Estimated by a model fitted to DFT

Compound & Theory & Remark & Work of separation [J/m²] \\
\hline
HfC(100) (Fm-3m)/KPrO2(10-14) (R-3m) interface & estimated r2SCAN+rVV10 & this method failed a lab check: work of separation & 0.72 \\
CuScO2(10-10) (P63/mmc)/CaSc2O4(100) (Pnma) interface & estimated r2SCAN+rVV10 & - & 1.87 \\
ReB2(11−20) covered by In(101) & estimated r2SCAN+rVV10 & this method has passed no lab check, and failed one on pairs that react & 2.57 \\
W(110) on Y-ended YB2(11−21) (aluminium diboride structure) & estimated r2SCAN+rVV10 & this method has passed no lab check, and failed one on pairs that react & 2.39 \\
C49-type TiSi2(010) covered by Pt3Sn(111) & estimated r2SCAN+rVV10 & this method has passed no lab check, and failed one on pairs that react & 3.43 \\
Ni3S2(01-12) (R32)/Ga(001) (Cmce) interface & estimated r2SCAN+rVV10 & - & 2.48 \\
Ti3AlN(110) (Pm-3m)/Ca(110) (Fm-3m) interface & estimated r2SCAN+rVV10 & - & 2.24 \\
Fm-3m Cu(100) on I4/m Nb5Se4(110) & estimated r2SCAN+rVV10 & - & 1.69 \\
ScSi(010) (Cmcm)/PdGe(101) (Pnma) interface & estimated r2SCAN+rVV10 & - & 2.35 \\
ZrRh3(110) (Pm-3m)/Nb3B2(110) (P4/mbm) interface & estimated r2SCAN+rVV10 & - & 5.05 \\
LaSn3(110) (Pm-3m)/ScNi2(100) (Fd-3m) interface & estimated r2SCAN+rVV10 & - & 2.87 \\
P63/mmc Cr2AlC(10-10) on Fm-3m TiN(100) & estimated r2SCAN+rVV10 & - & 1.27 \\
Ni(100) (Fm-3m)/NdCd(110) (Pm-3m) interface & estimated r2SCAN+rVV10 & - & 3.38 \\
KF(100) (Fm-3m)/LaFeO3(100) (Pnma) interface & estimated r2SCAN+rVV10 & - & 0.52 \\
Im-3m Mo(111) on Fddd Ag2SO4(001) & estimated r2SCAN+rVV10 & this method failed a lab check: work of separation & 2.26 \\
Cr5B3(001) (I4/mcm)/Ni3Ge(100) (Pm-3m) interface & estimated r2SCAN+rVV10 & - & 6.5 \\
LiZn(111) (Fd-3m)/CdCl2(0001) (R-3m) interface & estimated r2SCAN+rVV10 & this method failed a lab check: work of separation & 0.41 \\
HfH2(112) (I4/mmm)/V3S(110) (I-42m) interface & estimated r2SCAN+rVV10 & - & 3.02 \\
I4/mmm CaO2(001) on P213 OsSi(100) & estimated r2SCAN+rVV10 & - & 4.99 \\
Y(0001) on Ti-ended Ti5Si3(0001) (Mn5Si3 structure) & estimated r2SCAN+rVV10 & this method has passed no lab check, and failed one on pairs that react & 2.66 \\
W(110) (Pm-3n)/FeAs2(010) (Pnnm) interface & estimated r2SCAN+rVV10 & this method failed a lab check: work of separation & 3.66 \\
Ru7B3(11-20) (P63mc)/ThNiSn(110) (F-43m) interface & estimated r2SCAN+rVV10 & this method failed a lab check: work of separation & 3.87 \\
NaErS2(0001) (R-3m)/La2O3(01-11) (P-3m1) interface & estimated r2SCAN+rVV10 & - & 0.61 \\
Pt(111) (Fm-3m)/YRh2(110) (Fd-3m) interface & estimated r2SCAN+rVV10 & - & 4.2 \\